compound  symmetry  theory  ∂Eg/∂p [meV/GPa]
Li7Mg7AlP8  F-43m  ML-r2SCAN+rVV10  -20